Machine-learning estimates for possibly hypothetical materials (not first-principles results)

We ran ML-r2SCAN on Au2BeSiSe4 (I-4) and found that its estimated bandgap is 0.8 eV. We ran ML-r²SCAN+rVV10 with HSE06 band edges on hexagonal BeTe(10-10) with an orthorhombic Pt2Ge3(100) overlayer (remark: this method failed a lab check) and found that its electron Schottky barrier is 1.9 eV. We ran ML-r2SCAN on BeMg on amorphous HfO2 (remark: a learned potential made the glass) and found that its work of separation with slabs frozen at the interface geometry is 2.3 J/m². When amorphous Y40La33Na27 oxide is calculated with ML-r²SCAN with HSE06's shift (remark: a learned potential made the glass; this method failed a lab check), the estimated optical band gap Eg from the Tauc plot is 4.7 eV.